Values estimated by a neural network (not calculations):

Formula  Symmetry  Case  Theory  Remark  Result
ScAl2  #141  (116) surface  ML-DFT-r2SCAN  -  vacuum work function 4.07 eV
Sr4PtO6  R-3c  Sr migration by the vacancy mechanism, charge: 2, path: the easiest  ML-HSE06 on a learned potential's paths  -  activation energy for migration 1.37 eV
zircon-type HoAsO4  -  point defect Sn_As  ML-DFT-HSE06  further charges may be stable; 4f levels left out  ε(+1/0) − Ev 0.86 eV
Ho8Hf3S18  #5  -  ML-r²SCAN+D4  4f levels left out  estimated electronic band gap 1.83 eV
Ta2Ni3S8  #55  -  ML-DFT-r2SCAN  -  static relative permittivity 14.4
H8C29N29  #6  -  ML-DFT-r2SCAN  -  average linear thermal expansivity at T = 300 K 18.7 10⁻⁶/K
InBiO2  #166  point defect V_O⁰, at the O-rich extreme  ML-DFT-r2SCAN  -  ΔEf 3.31 eV
YAlSe3  #6  (111) surface  ML-DFT-r2SCAN  -  valence band maximum below the vacuum level 5.85 eV
Ba4Hf3O10  #139  point defect Nb_Hf  ML-DD-RSH-CAM  further charges may be stable  ε(+1/0) − Ev 4.53 eV
BaMgTe2O7  #40  point defect F_O  ML-DD-RSH-CAM  further charges may be stable  ε(+1/0) − Ev 3.67 eV
amorphous Sn54Al33B13 oxide  -  -  ML-DFT-r2SCAN  a learned potential made the glass  ε(0) 11.7
Sr2Ag4Te3Se  #164  -  ML-DFT-r2SCAN  -  estimated electronic band gap 1.07 eV
a-Te53La30Sb17  -  -  ML-r²SCAN+rVV10  a learned potential made the glass  modulus of elasticity 34.0 GPa
Sn2(PO4)Br  #40  -  ML-DFT-r2SCAN  without LO-TO splitting  highest Γ-point phonon frequency 1089 cm⁻¹
Ca2Ag9Bi  P-3  -  ML-DFT-r2SCAN  -  ΔEf -0.17 eV atom⁻¹
Sr(NO3)2  #205  point defect F_O  ML-r²SCAN with HSE06 band edges  further charges may be stable  ε(0/−1) − Ev 3.07 eV
LaTa2VN6  #8  -  ML-DFT-r2SCAN  -  ΔEf -1.29 eV atom⁻¹
KCeAuS3  #63  -  ML-DFT-r2SCAN  -  high-frequency dielectric constant ε∞ (r2SCAN) 7.06
CoIr on amorphous HfO2, interfacial oxygen 4.5 nm⁻²  -  -  ML-DFT-r2SCAN  a learned potential made the glass  work of separation W_sep without relaxation 2.27 J/m^2
PtSi3  #164  (10-16) surface  an ML model of the study of adsorption in HSE06+D4 (starting from r²SCAN's structures)  -  adsorption energy of hydrogen from HSE06 with the D4 dispersion correction -0.80 eV
TaZn2Ga  #123  (221) surface  ML-DFT-r2SCAN  -  vacuum work function 4.33 eV
a-Te64Mg20Sb16  -  -  ML-r²SCAN with HSE06's shift  a learned potential made the glass; this method failed a lab check  estimated optical gap E_opt from Tauc extrapolation 1.06 eV
Ba3SrCa8Zn20  P63/m  -  ML-DFT-r2SCAN  -  ΔEf -0.23 eV atom⁻¹
Cs3Na3Ir2F12  #11  -  ML-DFT-r2SCAN  -  effective mass of a hole (m*h) 28.1 m_e